README: all listed values are machine-learned estimates of what the stated method would give and should not be cited as calculations or measurements. Some random noise has been added.

With ML-estimated HSE06, the association energy (energy released on pairing, with all species neutral) for a complex of Se at a site normally held by O and the Zr_i defect at nearest-neighbour separation in monoclinic HfO2 is 0.2 eV.
In the case of the Au interstitial at the buried interface of Au-covered Ge(111) (remark: an idealized interface), the interface segregation energy from ML-estimated r2SCAN is -1.31 eV.
Estimated pair binding strength (energy by which the neutral pair lies below its separate neutral constituents) for a single vanadium interstitial next to the Li-on-Si substitution in silicon (ML-estimated HSE06): 2.7 eV.
For In(101) on C-ended W2C(110) (ζ-Fe2N structure) with Cl at an areal density of 5.0 nm^-2 trapped beneath the film (remark: not checked against measurements), we find the ML-estimated r2SCAN work of adhesion (energy per area to part the interface into relaxed surfaces, leaving the impurity where the energy is lower) to be about 0.3 J/m².
If you need the relaxed film-substrate work of separation for Pt(111) on GeO2(110) (rutile structure) with a sheet density of 2.8e14 S atoms per cm² trapped beneath the film (remark: this method failed a lab check: a work of adhesion's change between two substrates), ML-estimated r2SCAN+rVV10 gives about 0.62 J/m².
With ML-estimated HSE06, the pair binding energy for Ag occupying one Ga site and a single S interstitial in adjacent positions in the crystalline InGaZnO4, with Ga and Zn ordered in rows lattice (remark: all defects neutral) is 2.3 eV.
ML-estimated r2SCAN dopant segregation energy for substitutional Be located at the Ge(110)/RhSi (FeSi type) boundary (remark: an idealized interface): -1.3 eV.
When Ni(111) bonded to Ta-ended ε-TaN-type TaN(0001) with Zr at 1/4 monolayer coverage in between (remark: not checked against measurements) is treated with ML-estimated r2SCAN, the work of adhesion (energy per area to part the interface into relaxed surfaces, leaving the impurity where the energy is lower) is about 5.20 J/m2.
Density functional theory with ML-estimated r2SCAN puts the relaxed separation work for an interface holding 4.3 Cl atoms per square nanometre between Sr(111) and W-ended WC(0001) (tungsten carbide structure) (remark: not checked against measurements) at 1.8 J/m².
With exchange and correlation described by ML-estimated HSE06, the binding energy (separated minus paired, all defects neutral) for the first-neighbour pair formed by an extra B atom between lattice sites and an interstitial Ag atom in SiGe (F-43m) is 1.2 eV.
For reference, the ML-estimated r2SCAN interface segregation energy for a single Au interstitial at the boundary between SiGe(001) and a film of Pd3Pb (remark: an idealized interface) is -2.92 eV.
The table lists the ML-estimated r2SCAN energy of segregation (dopant at the optimal interface site minus dopant in the semiconductor) for amorphous Al2O3 on Si(001) with Mg on a host lattice site at the interface (remark: an idealized interface; a learned potential made the glass) as -2.3 eV.
If you need the interfacial work of separation (both surfaces relaxed, impurity retained by the one that binds it more strongly) for an interface holding Mg at a dose of 1.4e15 cm^-2 between Sb(0001) and rutile-type TiO2(110) (remark: this method failed a lab check: a work of adhesion's change between two substrates), ML-estimated r2SCAN+rVV10 gives 1.47 J/m2.
If you need the solute segregation energy (energy with the dopant at its preferred interface site less that with it in the semiconductor) for the Cl_i defect at the interface between Re and Si(001) (remark: an idealized interface), ML-estimated r2SCAN gives -3.3 eV.
